KSmHP3O10 in P1, No. 1 by ML-r²SCAN -> formation energy -2.6 eV/atom
Sc3FeN2 in I-42d, No. 122 by ML-HSE06 -> formation energy -1.3 eV/atom
Hf2Zn2Re4SN10 in P6_3/mmc, No. 194 by ML-r2SCANh -> formation energy -0.6 eV/atom
CsRb3Ti4Mn4Cl24 in P2_1, No. 4 by ML-r2SCAN+U+rVV10 -> formation energy -1.9 eV/atom